Values estimated by a neural network for known or invented materials (not simulated directly)

At the ML-r2SCAN+rVV10 with HSE06 band edges level, a Li2CN2(101) [I4/mmm]/CdSe(110) [F-43m] heterostructure shows a valence offset (film less substrate) of -0.43 eV.
At the ML-r2SCAN+rVV10 with HSE06 band edges level, P-4m2 Si3Ge(112) [diamond structure (110)] on Cmc21 Co3Ti2O7(100) shows a valence offset (film less substrate) of 2.15 eV.